# Values estimated by a neural network for known or invented materials (not first-principles results)

Ca1 N1 Pd1 Rh2 (space group P4/mmm) | ML-r2SCAN | reflectance at 550 nm 56 %
Cu3 Fe2 Sr2 (space group C2/m) | ML-r2SCAN | reflectance at 550 nm 52 %
Y7Nb2CuNi3 (space group C2) | ML-r2SCAN | reflectance at 550 nm 55 %
Al1 Sn2 (space group C2/m) | ML-r2SCAN | reflectance at 550 nm 87 %
SrLa3MgGe6Pd3 (space group Cmcm) | ML-r2SCAN | reflectance at 550 nm 47 %
Sc3V2B6 (space group Cmmm) | ML-r2SCAN | reflectance at 550 nm 46 %
Cu1 In1 Na4 Ni1 Sb3 (space group P1) | ML-r2SCAN | reflectance at 550 nm 36 %
Ag3 Au4 Ca9 Cu6 Mg26 (space group P1) | ML-r2SCAN | reflectance at 550 nm 77 %
Mg18Sc3Zn20Ru (space group P2/m) | ML-r2SCAN | reflectance at 550 nm 71 %
Ca3 Cu35 Sr3 Zr3 (space group Cmm2) | ML-r2SCAN | reflectance at 550 nm 60 %
Cu5 Rh2 (space group C2/m) | ML-r2SCAN | reflectance at 550 nm 65 %
Si8C2Bi3 (space group Cmmm) | ML-r2SCAN | reflectance at 550 nm 48 %
Mg3 Y1 (space group P6₃/mmc) | ML-r2SCAN | reflectance at 550 nm 59 %
Ga4 Mn2 Pt45 Sn6 Zn3 (space group P4/mmm) | ML-r2SCAN | reflectance at 550 nm 63 %
LaNiN2 (space group Cmcm) | ML-r2SCAN | reflectance at 550 nm 38 %
CdIn6Bi (space group C2/m) | ML-r2SCAN | reflectance at 550 nm 83 %
Sc3Th7Al2 (space group R-3m) | ML-r2SCAN | reflectance at 550 nm 69 %
YGaNi2 (space group P4/mmm) | ML-r2SCAN | reflectance at 550 nm 54 %
YGe4N6 (space group I4mm) | ML-r2SCAN | reflectance at 550 nm 17 %
Co1 Fe1 La1 (space group Imma) | ML-r2SCAN | reflectance at 550 nm 57 %
La4Al9Ga12Fe3Ir6Ru3 (space group Pmn21) | ML-r2SCAN | reflectance at 550 nm 49 %
As1 Be2 Sc4 Sn1 (space group P2/m) | ML-r2SCAN | reflectance at 550 nm 45 %
Pt1 Sn3 Y2 (space group Cm) | ML-r2SCAN | reflectance at 550 nm 56 %
V5PdW2 (space group Immm) | ML-r2SCAN | reflectance at 550 nm 59 %
Bi5 P1 Y6 (space group C2/m) | ML-r2SCAN+rVV10 | reflectance at 550 nm 39 %
La1 Nb1 O2 (space group Pnma) | ML-r2SCAN | reflectance at 550 nm 38 %
Mn5 Ta1 Ti4 (space group P4/mmm) | ML-r2SCAN | reflectance at 550 nm 50 %
Cu4 Ga3 In1 La2 (space group P4mm) | ML-r2SCAN | reflectance at 550 nm 52 %
C6 Mo5 (space group P6₃/mcm) | ML-r2SCAN | reflectance at 550 nm 54 %
Co2ClSi3 (space group Cmmm) | ML-r2SCAN | reflectance at 550 nm 41 %
Ag1 In1 Sn1 (space group Cm) | ML-r2SCAN | reflectance at 550 nm 79 %
Al6 Si4 Sr1 (space group P-6m2) | ML-r2SCAN | reflectance at 550 nm 64 %